Estimates for ideal, clean interfaces

ScPd3(111)/SrPd5(0001) junction | ML-estimated r2SCAN+rVV10 | ideal work of separation: 3.62 J/m^2